Estimated by a model fitted to DFT

formula & functional & remark & ideal work of separation [J m-2] \\
\hline
Sr (001)/Sr$_{2}$TiO$_{4}$ (001) interface & estimated r2SCAN+rVV10 & this method failed a lab check: a work of adhesion's change between two substrates & 0.57 \\
ScSi (111)/Cr$_{2}$AlC (0001) interface & estimated r2SCAN+rVV10 & - & 3.87 \\
NiS (11-20)/CaF$_{2}$ (110) interface & estimated r2SCAN+rVV10 & this method failed a lab check: work of separation & 0.36 \\
P4/mbm Mo3B2(201) on P63/mmc NbSe2(0001) & estimated r2SCAN+rVV10 & - & 1.74 \\
PtSi (100)/Nb$_{2}$C (100) interface & estimated r2SCAN+rVV10 & - & 3.67 \\
I41/amd CaCrO4(100) on C2/m Y2Si2O7(110) & estimated r2SCAN+rVV10 & - & 0.77 \\
Fm-3m Al(100) on I4/mcm TlInSe2(100) & estimated r2SCAN+rVV10 & this method failed a lab check: work of separation & 0.45 \\
P4/mmm TiAl(101) on F-43m CuCl(111)A & estimated r2SCAN+rVV10 & this method failed a lab check: work of separation & 1.11 \\
Zr (10-11)/cubic CdSe (110) interface & estimated r2SCAN+rVV10 & this method failed a lab check: work of separation & 2.26 \\
CoGe (110)/YZn (110) interface & estimated r2SCAN+rVV10 & - & 3.12 \\
P63/mmc ZrNi3(10-11) on I4/mmm Pt2Si(100) & estimated r2SCAN+rVV10 & - & 3.86 \\
Ir (100)/PtIn$_{2}$ (111) interface & estimated r2SCAN+rVV10 & - & 3.09 \\
Cu (001)/HfSi (111) interface & estimated r2SCAN+rVV10 & this method has passed no lab check, and failed one on pairs that react & 3.01 \\
P63/mmc Ti3Al(0001) on Fm-3m Ar(111) & estimated r2SCAN+rVV10 & this method failed a lab check: work of separation & 0.12 \\
WN (10-12)/Ag$_{2}$SeO$_{4}$ (011) interface & estimated r2SCAN+rVV10 & this method failed a lab check: work of separation & 3.37 \\
Pb (111)/N-terminated Ti$_{3}$AlN (001) interface & estimated r2SCAN+rVV10 & this method has passed no lab check, and failed one on pairs that react & 1.41 \\
Cu$_{3}$Sn (021)/NiS (11-20) interface & estimated r2SCAN+rVV10 & - & 1.46 \\
Cu$_{3}$Sn (001)/TiSe (10-10) interface & estimated r2SCAN+rVV10 & - & 0.92 \\
hexagonal C (0001)/YGe$_{3}$ (010) interface & estimated r2SCAN+rVV10 & - & 0.99 \\
NbO (100)/NbRuSb (110) interface & estimated r2SCAN+rVV10 & this method failed a lab check: work of separation & 3.23 \\
ScAl$_{3}$ (100)/orthorhombic BaTiO$_{3}$ (100) interface & estimated r2SCAN+rVV10 & this method failed a lab check: work of separation & 2.39 \\
RuB$_{2}$ (110)/Pt$_{3}$Ge (112) interface & estimated r2SCAN+rVV10 & - & 3.7 \\
WO$_{3}$ (001)/AlP (110) interface & estimated r2SCAN+rVV10 & - & 0.78 \\
Ti$_{3}$O (10-11)/Ti$_{2}$AlN (0001) interface & estimated r2SCAN+rVV10 & - & 3.82 \\
YPt$_{2}$ (110)/ZrW$_{2}$ (110) interface & estimated r2SCAN+rVV10 & - & 5.12 \\
WC (10-10)/LaInO$_{3}$ (100) interface & estimated r2SCAN+rVV10 & this method failed a lab check: work of separation & 1.89 \\
LaN (100)/BaO$_{2}$ (001) interface & estimated r2SCAN+rVV10 & - & 1.57 \\
P6/mmm NbAu2(10-11) on P213 OsSi(100) & estimated r2SCAN+rVV10 & this method failed a lab check: work of separation & 4.02 \\
Nb$_{2}$GaC (0001)/BP (111)A interface & estimated r2SCAN+rVV10 & this method failed a lab check: work of separation & 4.5 \\
Pnma PdGe(111) on Pm-3m RuAl(110) & estimated r2SCAN+rVV10 & - & 3.43 \\
TiPtGe (110)/RbDyO$_{2}$ (10-14) interface & estimated r2SCAN+rVV10 & - & 1.49 \\
CuPd (110)/Y$_{2}$Si$_{2}$O$_{7}$ (111) interface & estimated r2SCAN+rVV10 & this method failed a lab check: a work of adhesion's change between two substrates & 0.9 \\